Formula; Space group; Method; Result
Ca3UN4; I4/mmm; ML-r²SCAN shifted to the HSE06 gap+SOC; E_onset (direct absorption, α = 1/μm) 2.71 eV
ZnMoO5; Cm; ML-hybrid DFT (HSE06); reflectivity below the band gap 0.087